* orthorhombic potassium barium tin sulfide K2BaSnS4 (Cmm2, #35), temperature: 300: ML-r²SCAN+rVV10 isotropic average of the lattice thermal conductivity tensor at 300 K without isotopic disorder (phonon Boltzmann equation, r2SCAN meta-GGA) 0.65 W/m-K
* triclinic WAgInZn2O7 (P-1, #2): ML-r²SCAN isotropic average of the lattice thermal conductivity tensor at 300 K without isotopic disorder (phonon Boltzmann equation, r2SCAN meta-GGA) 1.96 W/m-K